ML-r2SCAN predicts that H4Na2Pd [I4/mmm] has a Fröhlich electron-phonon coupling parameter for holes of 5.6.